Machine-learning estimates for materials that may not exist (not calculations):

LaS in contact with ZnO(000-1) was studied in ML-r2SCAN with HSE06 band edges (remark: this method failed a lab check), where its Φ$_{Bn}$ equals 0.2 eV. Within ML-r2SCAN with HSE06 band edges, Zr$_2$Pd in contact with 4H-SiC(000-1) (remark: this method failed a lab check) is found to have a Φ$_{Bn}$ of 1.2 eV. Within ML-r2SCAN with HSE06 band edges, BaSi$_6$ in contact with 4H-SiC(000-1) (remark: this method failed a lab check) is found to have a Φ$_{Bn}$ of 1.6 eV. Within ML-r2SCAN with HSE06 band edges, TiH$_2$ in contact with CdZnTe$_2$(001) (remark: this method failed a lab check) is found to have a Φ$_{Bn}$ of 0.6 eV. Within ML-r2SCAN with HSE06 band edges, Ta$_2$AlC in contact with β-Ga$_2$O$_3$(100) (remark: this method failed a lab check) is found to have a Φ$_{Bn}$ of 0.1 eV. ScSe in contact with InP(110) was studied in ML-r2SCAN with HSE06 band edges (remark: this method failed a lab check), where its Φ$_{Bn}$ equals 0.3 eV. Within ML-r2SCAN with HSE06 band edges, TiPt$_8$ in contact with 3C-SiC(100) (remark: this method failed a lab check) is found to have a Φ$_{Bn}$ of 0.7 eV. RuO$_2$ in contact with AlN(0001) was studied in ML-r2SCAN with HSE06 band edges (remark: this method failed a lab check), where its Φ$_{Bn}$ equals 3.9 eV. Within ML-r2SCAN with HSE06 band edges, TaPt$_3$ in contact with CdS(0001) (remark: this method failed a lab check) is found to have a Φ$_{Bn}$ of 0.1 eV. Ti$_2$Pd$_3$ in contact with Ga$_2$AsSb(001) was studied in ML-r2SCAN with HSE06 band edges (remark: this method failed a lab check), where its Φ$_{Bn}$ equals 0.1 eV. Within ML-r2SCAN with HSE06 band edges, WSi2 on ZnO(10-10) (remark: this method failed a lab check) is found to have a Φ$_{Bn}$ of -0.1 eV. Within ML-r2SCAN with HSE06 band edges, BeCo on Ge(001) (remark: this method failed a lab check) is found to have a Φ$_{Bn}$ of 0.6 eV. Within ML-r2SCAN with HSE06 band edges, VB$_2$ in contact with GaN(000-1) (remark: this method failed a lab check) is found to have a Φ$_{Bn}$ of 0.6 eV. Within ML-r2SCAN with HSE06 band edges, CaPb$_3$ in contact with 3C-SiC(100) (remark: this method failed a lab check) is found to have a Φ$_{Bn}$ of 0.3 eV. Within ML-r2SCAN with HSE06 band edges, CaPb$_3$ in contact with 6H-SiC(000-1) (remark: this method failed a lab check) is found to have a Φ$_{Bn}$ of 2.3 eV. Nb3Ga2 on 4H-SiC(0001) was studied in ML-r2SCAN with HSE06 band edges (remark: this method failed a lab check), where its Φ$_{Bn}$ equals 1.1 eV. Zr$_5$Si$_3$ in contact with H-terminated diamond(110) was studied in ML-r2SCAN with HSE06 band edges (remark: this method failed a lab check), where its Φ$_{Bn}$ equals 4.7 eV. ZrNi in contact with ZnSe(110) was studied in ML-r2SCAN with HSE06 band edges (remark: this method failed a lab check), where its Φ$_{Bn}$ equals 0.6 eV. CuGa$_2$ in contact with Si(110), with segregated Ti was studied in ML-r2SCAN with HSE06 band edges (remark: this method failed a lab check), where its Φ$_{Bn}$ equals 0.5 eV. Within ML-r2SCAN with HSE06 band edges, NiP3 on ZnSe(001) (remark: this method failed a lab check) is found to have a Φ$_{Bn}$ of 1.4 eV. PdBi$_2$ in contact with c-BN(110) was studied in ML-r2SCAN with HSE06 band edges (remark: this method failed a lab check), where its Φ$_{Bn}$ equals 2.2 eV. TaPd$_3$ in contact with InP(100) was studied in ML-r2SCAN with HSE06 band edges (remark: this method failed a lab check), where its Φ$_{Bn}$ equals 0.4 eV. W2B on 3C-SiC(001) was studied in ML-r2SCAN with HSE06 band edges (remark: this method failed a lab check), where its Φ$_{Bn}$ equals 0.5 eV. VB in contact with AlGaAs$_2$(001) was studied in ML-r2SCAN with HSE06 band edges (remark: this method failed a lab check), where its Φ$_{Bn}$ equals 0.9 eV.